# Output of a DFT surrogate (not first-principles results)

ML-DFT (r2SCAN) run on PmTiSbO₆ (space group P312, #149), temperature: 300 K finished: isotopically pure lattice thermal conductivity = 6.4 W/m-K
ML-DFT (r2SCAN) run on Na4IrO4 (space group I4/m), at 300 K finished: isotopically pure lattice thermal conductivity = 4.8 W/m-K
ML-DFT (r2SCAN) run on Fr₂CrS₂ (space group Ibam, #72) finished: κL (avg., isotopically pure, 300 K, r2SCAN-BTE) = 1.07 W/m-K
ML-r2SCAN+U run on Mg₂NiHfO₆ (space group R3, #146), temperature: 300 K finished: isotopically pure lattice thermal conductivity = 10.3 W/m-K
ML-r2SCAN+rVV10 run on RbSH (space group I4/m, #87), temperature: 300 finished: κL (avg., isotopically pure, 300 K, r2SCAN-BTE) = 1.21 W/m-K
ML-r2SCAN+rVV10 run on RbK2InAs2 (space group Ibam), temperature: 300 finished: κL (avg., isotopically pure, 300 K, r2SCAN-BTE) = 0.85 W/m-K
ML-DFT (r2SCAN) run on BiZn2O2(AsO4) (space group Pnma), at 300 K finished: isotopically pure lattice thermal conductivity = 2.02 W/m-K
ML-r2SCAN+rVV10 run on CsHo₂Se₂S₇ (space group Imma, #74) finished: κL (avg., isotopically pure, 300 K, r2SCAN-BTE) = 1.04 W/m-K